Surrogate-model predictions

## alpha-quartz silicon(IV) oxide, Be–O defect pair (Be_Si–Oᵢ)
surrogate HSE06 hybrid DFT results
remark: shallow levels aren't counted
trap level Et − Ev (4−/2−): 5.98 eV

## cubic Sc2O3 (Ia-3), Sb on Sc's site next to Sr on Sc's site
estimated HSE06 hybrid DFT results
remark: shallow levels aren't counted
trap level Et − Ev (+/2+): 0.34 eV

## bixbyite yttrium sesquioxide, Be–Sc defect pair (BeY–ScY)
ML-HSE06 hybrid DFT results
remark: shallow levels aren't counted
trap level Et − Ev (3−/2−): 5.63 eV

## gallium mononitride, Ga–H defect pair (Gaᵢ–Hᵢ)
surrogate HSE06 hybrid DFT results
remark: shallow levels aren't counted
trap level Et − Ev (2+/4+): 0.91 eV

## baddeleyite (zirconium(IV) oxide), O–Sc defect pair (OZr–ScZr)
surrogate HSE06 hybrid DFT results
remark: shallow levels aren't counted
trap level Et − Ev (4−/3−): 4.42 eV

## bixbyite In2O3 (Ia-3), interstitial Fe next to interstitial Mn
ML-estimated HSE06 hybrid DFT results
remark: shallow levels aren't counted
trap level Et − Ev (3+/4+): 1.11 eV

## diamond-cubic Ge (Fd-3m), interstitial Be next to interstitial Fe
ML-predicted HSE06 hybrid DFT results
remark: shallow levels aren't counted
trap level Et − Ev (0/+): 0.55 eV

## molybdenite (moly disulfide) (P6₃/mmc), As–In defect pair (AsMo–InMo)
surrogate HSE06 hybrid DFT results
remark: shallow levels aren't counted
trap level Et − Ev (−/0): 0.05 eV

## HfO2 (Pca21), Li on Hf's site next to Na on Hf's site
ML-estimated HSE06 hybrid DFT results
remark: shallow levels aren't counted
trap level Et − Ev (4−/2−): 2.01 eV

## 4H-carborundum, Be–Cl defect pair (Be_Si–Clᵢ)
ML-estimated HSE06 hybrid DFT results
remark: shallow levels aren't counted
trap level Et − Ev (−/0): 0.81 eV

## aluminium nitride, As–Sc defect pair (AsN–ScAl)
ML-estimated HSE06 hybrid DFT results
remark: shallow levels aren't counted
trap level Et − Ev (0/+): 1.46 eV

## α-Al2O3 (R-3c), Zr on Al's site next to interstitial Cu
surrogate HSE06 hybrid DFT results
remark: shallow levels aren't counted
trap level Et − Ev (2+/3+): 2.16 eV